Surrogate-model predictions

Calculations on the first-neighbour pair formed by Ag on the Zn sublattice and Sn at a site normally held by Ga in InGaZnO4 (P2/m) (an ordered alloy) with ML-HSE06 yield a binding energy (positive if they attract) (Ag_Zn(0) + Sn_Ga(+1) → Ag_Zn–Sn_Ga(+1)) of 0.08 eV.
Calculations on a single Hf atom replacing Al paired with a single K interstitial at nearest-neighbour distance in theta-Al2O3 with ML-estimated HSE06 (remark: shallow levels aren't counted) yield a ε(0/-1) above the valence band maximum of 6.56 eV.
Calculations on As on Ga's site next to Li on Ga's site in zinc-blende GaAs with ML-predicted HSE06 yield a binding energy (positive if they attract) (As_Ga(+2) + Li_Ga(-2) → As_Ga–Li_Ga(0)) of 1.25 eV.
With surrogate HSE06, we obtain for Cl substituting for O and substitutional W on the Zr site side by side in monoclinic ZrO2 a binding energy (positive if they attract) (Fermi level at the conduction band's bottom) of 1.05 eV.
With ML-predicted HSE06, we obtain for the nearest-neighbour pair of one Mn atom in place of a host Al atom and the Ga_N substitutional defect in wurtzite AlN an equilibrium binding energy at the conduction band's bottom of -0.65 eV.
With ML-estimated r2SCAN, we obtain for Be on interstitial sites with charge +2 in Sc2O3 (Ia-3) (bixbyite) an energy barrier for diffusion (excluding formation) of 1.82 eV.
With estimated HSE06, we obtain for the Sb_C-Sc_Si pair in 4H-SiC (remark: shallow levels aren't counted) an energy of the +2/+1 transition above the valence band top of 0.3 eV.
Calculations on substitutional Si on the W site as a nearest neighbour of a single Se atom replacing S in bulk 2H-WS2 with ML-estimated HSE06 yield a binding energy for Se_S(0) + Si_W(-2) → Se_S–Si_W(-2) of -0.04 eV.
Calculations on germanium substituting for silicon paired with a Sr_Si substitution in ZrSiO4 (I41/amd) with ML-HSE06 yield a binding energy with the Fermi level at mid-gap of 0.04 eV.
With ML-predicted r2SCAN, we obtain for Sn migration by the interstitial mechanism in ZnSe (F-43m) (zinc-blende, charge 0) a migration barrier of 0.81 eV.
Calculations on S on the O sublattice directly beside the Cu_i defect in HfZrO4 (Pc) (an ordered alloy) with ML-predicted HSE06 (remark: shallow levels aren't counted) yield a transition level for +6/+4 relative to the VBM of 1.16 eV.
Calculations on an extra Be atom between lattice sites and one K atom in an interstitial position side by side in quartz (SiO2) (P3221) with ML-HSE06 yield a neutral-state association energy of 0.84 eV.
Calculations on Sr hopping via vacancies in BAs (F-43m) (zinc-blende, on B's site, paired with a vacancy of B, charge +2) with estimated r2SCAN yield a kinetic barrier to long-range diffusion of 3.79 eV.
With ML-estimated HSE06, we obtain for the Se_N-N_i complex in wurtzite GaN (P63mc) an energy lowering upon pairing, Se_N(+1) + N_i(0) → Se_N–N_i(+1) of -0.74 eV.
With estimated HSE06, we obtain for the Mo_Ga-O_i pair in beta-Ga2O3 (C2/m) a binding energy of the complex formed via Mo_Ga(0) + O_i(0) → Mo_Ga–O_i(0) of 1.49 eV.
Calculations on the complex formed by an interstitial vanadium atom and an interstitial Co atom in elemental silicon (Si) with surrogate HSE yield a binding energy (positive if they attract) (Fermi level at mid-gap) of 0.18 eV.
With ML-estimated HSE06, we obtain for a complex of substitutional Mg on the In sublattice and Re substituting for In in bixbyite In2O3 a pair binding energy at total charge +2 of 1.23 eV.
With ML-predicted HSE06, we obtain for the As_O-F_i pair in monoclinic HfO2 (P21/c) (remark: shallow levels aren't counted) a transition level below conduction band (+2/+1) of 3.29 eV.
Calculations on N on O moving with a neighbouring V_O with charge +3 in Y3Al5O12 (Ia-3d) (garnet) with ML-estimated r2SCAN yield a migration barrier of 1.34 eV.
Calculations on C on the N site paired with a Zn atom occupying a B site in BN (F-43m) with ML-predicted HSE06 yield a binding energy (positive if they attract) (C_N(+1) + Zn_B(0) → C_N–Zn_B(+1)) of 1.21 eV.
Calculations on the Na_Ge-H_i complex in α-quartz GeO2 (P3121) with surrogate HSE06 yield a binding energy with pair and constituents neutral of 5.82 eV.
Calculations on Na occupying one Sn site in the first coordination shell of a single H interstitial in rutile SnO2 with ML-HSE06 (remark: shallow levels aren't counted) yield a +1/0 level, VBM-referenced of 0.4 eV.
Calculations on interstitial F next to interstitial Ni in zinc-blende CdTe with ML-estimated HSE06 (remark: shallow levels aren't counted) yield a +1/0 thermodynamic level (from VBM) of 0.67 eV.
Calculations on the 1NN complex of P occupying one Ge site with interstitial Na in zinc-blende SiGe (F-43m) (an ordered alloy) with surrogate HSE06 (remark: shallow levels aren't counted) yield a ε(+2/0) − E_V of 0.77 eV.